Estimated by a model fitted to DFT

baddeleyite-type hafnium(IV) oxide, N-vacancy pair (N_O–V_Hf) / estimated DFT-HSE06 (remark: shallow levels aren't counted) / (3-/5-) level relative to the valence band maximum 3.26 eV